Estimated by a model fitted to DFT

- hexagonal tantalum digermanide (0001) deposited on tetragonal titanium diantimonide (110): surrogate r2SCAN+rVV10 work of separation 2.24 J m⁻²
- cubic thorium(100) deposited on hexagonal ruthenium(101̄1): surrogate r2SCAN+rVV10 work of separation 4.28 J m⁻²
- Pm-3m TmAu(110) on P3121 AlPO4(10-10): surrogate r2SCAN+rVV10 (remark: this method failed a lab check: work of separation) work of separation 1.68 J m⁻²
- hexagonal ruthenium(101̄0) deposited on cubic ZrW₂(100): surrogate r2SCAN+rVV10 work of separation 5.61 J m⁻²